Properties predicted by machine learning for materials that may not exist:

ML-r2SCAN+rVV10 run on Fm-3m KBr(100) on P63/mmc SrAgP(0001) (remark: this method failed a lab check) finished: work of separation = 0.45 J/m²
ML-r2SCAN+rVV10 run on BaF2 (110)/RbHoSe2 (10-14) stack (remark: this method failed a lab check) finished: work of separation = 0.65 J/m²
ML-r2SCAN+rVV10 run on Pnnm CuSe2(010) on P63/mmc PdTe(10-10) (remark: this method failed a lab check) finished: work of separation = 0.50 J/m²
ML-r2SCAN+rVV10 run on Pd2B (110)/MoO3 (100) stack (remark: this method failed a lab check) finished: work of separation = 0.94 J/m²
ML-r2SCAN+rVV10 run on In (101)/ZnFe2O4 (110) stack (remark: this method failed a lab check) finished: work of separation = 1.27 J/m²
ML-r2SCAN+rVV10 run on P42/mnm TiO2(110) on P-3m1 BaMg2Bi2(0001) (remark: this method failed a lab check) finished: work of separation = 0.90 J/m²
ML-r2SCAN+rVV10 run on Ca2Si (011)/YB4 (001) stack (remark: this method failed a lab check) finished: work of separation = 2.89 J/m²
ML-r2SCAN+rVV10 run on CuSe2 (010)/K3AuO (110) stack (remark: this method failed a lab check) finished: work of separation = 0.60 J/m²
ML-r2SCAN+rVV10 run on Bi2Te2Se (0001)/TiSi2 (010) (Fddd) stack (remark: this method failed a lab check) finished: work of separation = 0.73 J/m²
ML-r2SCAN+rVV10 run on Tm (10-11)/RuSi (100) stack (remark: this method failed a lab check) finished: work of separation = 3.95 J/m²
ML-r2SCAN+rVV10 run on Fm-3m Al(100) on Pm-3n Cr3Si(110) (remark: this method failed a lab check) finished: work of separation = 4.65 J/m²
ML-r2SCAN+rVV10 run on P63/mmc Co(0001) on P63/mmc GaS(0001), fit 2 (remark: this method failed a lab check) finished: work of separation = 0.75 J/m²
ML-r2SCAN+rVV10 run on LiF (100)/InSb (110) stack (remark: this method failed a lab check) finished: work of separation = 0.17 J/m²
ML-r2SCAN+rVV10 run on Pm-3m Ca3PN(110) on P4/mbm Ta3B2(110) (remark: this method failed a lab check) finished: work of separation = 2.34 J/m²
ML-r2SCAN+rVV10 run on Ag2BaGeS4 (001)/KNbO3 (010) stack (remark: this method failed a lab check) finished: work of separation = 0.59 J/m²
ML-r2SCAN+rVV10 run on P-6m2 MoP(10-11) on Pn-3m Cu2O(111), fit 2 (remark: this method failed a lab check) finished: work of separation = 2.44 J/m²